Machine-learning estimates, not calculations

tetragonal WSi2(001) grown on CrB-type NiB(111) / ML-r2SCAN+rVV10 / work of interfacial separation: 2.9 J/m2
Ga(010) on Si3N4(10−10) (α-silicon nitride structure) / ML-r2SCAN+rVV10 (remark: this method failed its lab check) / work of separation (WoS): 2.1 J/m2
hexagonal Ni3N(11-21) grown on tetragonal CuAu(101) / ML-r2SCAN+rVV10 / work of interfacial separation: 3.1 J/m2
hexagonal WC(11-20) grown on rhombohedral TlSbTe2(0001) / ML-r2SCAN+rVV10 (remark: this method failed a lab check: work of separation) / work of interfacial separation: 1 J/m2
fcc Au(110) grown on cubic CeO2(110) / ML-r2SCAN+rVV10 (remark: this method failed a lab check: work of separation) / work of interfacial separation: 1 J/m2
Pb(001)–molybdite-type MoO3(100) interface / ML-r2SCAN+rVV10 (remark: this method failed a lab check: a work of adhesion's change between two substrates) / work of separation (WoS): 0.6 J/m2
Fdd2 Ag2O3(010) on P-3m1 Cs2PtC2(10-10) / ML-r2SCAN+rVV10 / work of interfacial separation: 1.2 J/m2
orthorhombic BaI2(001) grown on rhombohedral MgAl2Se4(0001) / ML-r2SCAN+rVV10 / work of interfacial separation: 0.2 J/m2
tetragonal Zr3Te(101) grown on trigonal Tm2O2S(0001) / ML-r2SCAN+rVV10 (remark: this method failed a lab check: work of separation) / work of interfacial separation: 1.9 J/m2
Fm-3m LiF(100) on I-42d CuBS2(110) / ML-r2SCAN+rVV10 / work of interfacial separation: 0.2 J/m2
C2/m Pt3Si(110) on R-3 ZnPtF6(01-12) / ML-r2SCAN+rVV10 (remark: this method failed a lab check: work of separation) / work of interfacial separation: 1 J/m2
I-4 Cu2ZnSnSe4(100) on Fm-3m CeO2(110) / ML-r2SCAN+rVV10 / work of interfacial separation: 0.3 J/m2
TiSi2(010) [Cmcm] grown on hexagonal Co(0001) / ML-r2SCAN+rVV10 / work of interfacial separation: 4.6 J/m2
CrB-type NiB(110) grown on wurtz-stannite Cu2CdSiS4(010) / ML-r2SCAN+rVV10 (remark: this method failed a lab check: work of separation) / work of interfacial separation: 1.3 J/m2
P63/mmc NiSb(10-10) on Fd-3m Si(111) / ML-r2SCAN+rVV10 (remark: this method failed a lab check: work of separation) / work of interfacial separation: 1.8 J/m2
P63/mmc Pr(0001) on P63/mmc MoSe2(0001) / ML-r2SCAN+rVV10 (remark: this method failed a lab check: work of separation) / work of interfacial separation: 1.3 J/m2
Fm-3m LuS(100) on Fd-3m YIr2(111) / ML-r2SCAN+rVV10 / work of interfacial separation: 2.4 J/m2
fcc Cu(100) grown on cubic MgPd(100) / ML-r2SCAN+rVV10 / work of interfacial separation: 3.1 J/m2
fcc Pd(100) grown on MAX-phase Zr2InN(10-10) / ML-r2SCAN+rVV10 / work of interfacial separation: 3.3 J/m2
tetragonal CuAlS2(110) grown on cubic GaSb(110) / ML-r2SCAN+rVV10 / work of interfacial separation: 0.4 J/m2
Fm-3m Co(111) on P212121 KAs(010) / ML-r2SCAN+rVV10 (remark: this method failed a lab check: work of separation) / work of interfacial separation: 0.9 J/m2
rhombohedral LiPb(10-11) grown on orthorhombic Co2Si(101) / ML-r2SCAN+rVV10 / work of interfacial separation: 2.2 J/m2
cubic PdCu3(100) grown on cubic YMg(110) / ML-r2SCAN+rVV10 / work of interfacial separation: 3.3 J/m2
Ccce AuSn4(010) on P21/c ZrO2(11-1) / ML-r2SCAN+rVV10 (remark: this method failed a lab check: work of separation) / work of interfacial separation: 0.6 J/m2
monoclinic Pd7Se2(001) grown on orthorhombic PdSi(011) / ML-r2SCAN+rVV10 / work of interfacial separation: 2.9 J/m2
α-Ti3AlC2(0001) grown on orthorhombic HfTe5(010) / ML-r2SCAN+rVV10 / work of interfacial separation: 2.2 J/m2
orthorhombic Ti6Ge5(010) grown on cubic SrN2O6(110) / ML-r2SCAN+rVV10 (remark: this method failed a lab check: work of separation) / work of interfacial separation: 3 J/m2
orthorhombic Cu3Sn(001) grown on orthorhombic PdSi(011) / ML-r2SCAN+rVV10 / work of interfacial separation: 2 J/m2
P63/mmc Zr(0001) on R-3m As(0001) / ML-r2SCAN+rVV10 / work of interfacial separation: 1.9 J/m2
K(110) on BN(0001) (layered boron nitride structure) / ML-r2SCAN+rVV10 (remark: this method failed its lab check) / work of separation (WoS): 0.2 J/m2
cubic LaB6(111) grown on cubic Tl2PtCl6(111) / ML-r2SCAN+rVV10 (remark: this method failed a lab check: work of separation) / work of interfacial separation: 0.6 J/m2
I41md NbP(001) on Fd-3m LaRh2(100) / ML-r2SCAN+rVV10 / work of interfacial separation: 3.6 J/m2